# Output of a DFT surrogate for materials that may not exist

| crystal | space group | case | theory | result |
|---|---|---|---|---|
| Rb2Ca2Si3O9 | Pc, #7 | - | ML-DFT-r2SCAN | low-frequency dielectric constant 7.5 |
| CaHfN2(100) surface | Pmmn, #59 | from the bulk band edges | ML-DFT-r2SCAN | ionization potential 3.44 eV |